Formula	Theory	Remark	Schottky barrier to the conduction band [eV]
Pm-3m ScRh3(100) on I-42d AgInS2(110)	ML-r²SCAN+rVV10 with HSE06 band edges	this method failed a lab check	-0.06